This document contains no calculations or measurements, only machine-learned estimates of what each named method would give. Some random noise has been added.

For a complex of one Ta atom adsorbed on the sheet and Nb substituting for W at nearest-neighbour separation in monolayer WSe2, the ML-predicted HSE06 binding energy (cost of moving the two defects far apart, all species neutral) is 1.3 eV.
The binding energy (separated minus paired, all defects neutral) obtained with ML-predicted HSE06 for an interstitial H atom and N on the O sublattice in adjacent positions in the TiO2 (I41/amd) lattice is 2.4 eV.
For W occupying one Si site immediately neighbouring an interstitial Mn atom in SiGe, ordered as zinc blende (the real alloy is random), the defect-pair binding energy (all species neutral, positive for attraction) expected from ML-predicted HSE06 is about 2.04 eV.
The ML-predicted r2SCAN+rVV10 data give the relaxed work of separation (impurity left on the energetically preferred surface) for an interface holding 8.5 F atoms per square nanometre between Zn(0001) and Ga2O3(100) (β-gallia structure) (remark: this method failed a lab check: a work of adhesion's change between two substrates) as about 0.7 J/m2.
For a system consisting of the 1NN complex of Mo on the Zr sublattice with one Cr atom in an interstitial position in ZrO2 (remark: all defects neutral), the ML-predicted HSE06 defect-defect binding energy is 4.8 eV.
Checked the ML-predicted HSE06 total complex binding energy (summed formation energies of the neutral constituents minus that of the neutral cluster) for the vacancy-centred BiSeV cluster in germanium and got 3.9 eV.
We report the ML-predicted HSE06 pairing energy (isolated neutral defects minus neutral pair, positive if bound) for a complex of substitutional Ga on the W site and one Ru atom adsorbed on the sheet at nearest-neighbour separation in monolayer WSe2 as 3.89 eV.
The defect binding energy (pair and separate parts all uncharged, positive means bound) that ML-predicted HSE06 assigns to B at an interstitial site and a single Mo interstitial side by side in zinc-blende GaSb is 2.3 eV.
Method: ML-predicted HSE06; property: pairwise binding energy; structure: Be at a site normally held by Ge paired with substitutional Ru on the Si site at nearest-neighbour distance in SiGe, ordered as zinc blende (the real alloy is random) (remark: all defects neutral); value: 0.77 eV.
We report the ML-predicted HSE06 pair dissociation energy (energy needed to split the neutral pair into isolated neutral defects) for Sc occupying one Ge site and an extra Sc atom between lattice sites on neighbouring sites in SiGe, ordered as zinc blende (the real alloy is random) as 2.27 eV.
The table lists the ML-predicted HSE06 pair binding strength (energy by which the neutral pair lies below its separate neutral constituents) for the In monovacancy immediately neighbouring the Fe_i defect in In0.5Ga0.5As, with In and Ga in alternate (001) planes (the real alloy is mostly random) as 3.5 eV.
For the bulk-to-interface segregation energy for an interstitial O atom at the amorphous Hf0.6Mg0.4O1.6/Si(001) interface (remark: an idealized interface; a learned potential made the glass), the ML-predicted r2SCAN value is -1.1 eV.
At the ML-predicted r2SCAN level, the interfacial dopant segregation energy for the ScGa3/Si(110) interface with the S-on-Si substitution (remark: an idealized interface) is -2.36 eV.
For a pair of adjacent defects in hexagonal La2O3 comprising Ni at an interstitial site and substitutional Sb on the O site, the binding energy (drop in energy from two distant neutral defects to one neutral pair) expected from ML-predicted HSE06 is 3.57 eV.
Based on ML-predicted HSE06, the defect-pair binding energy for Ca at a site normally held by Si immediately neighbouring the Mg_Si substitutional defect in silicon (remark: all defects neutral) is estimated at about 1.98 eV.
Result for a single N atom replacing Si where ScGe meets Si(001) (remark: an idealized interface), ML-predicted r2SCAN level, interfacial segregation energy (energy at the preferred interface site, taking the semiconductor interior as zero): about -3.1 eV.
ML-predicted HSE06 predicts the binding energy (neutral pair relative to its separate neutral parts, positive if bound) for Zn at an interstitial site and a single Ti interstitial in adjacent positions in the Ge (Fd-3m) lattice to be 1.2 eV.
We report the ML-predicted r2SCAN+rVV10 film-substrate work of separation (including relaxation, with the impurity remaining on the surface where it is more stable) for Ta-ended ε-TaN-type TaN(0001) covered first with H at 0.23 monolayer coverage and then with Ni(111) (remark: this method has passed no lab check, and failed one on pairs that react) as 4.37 J/m2.
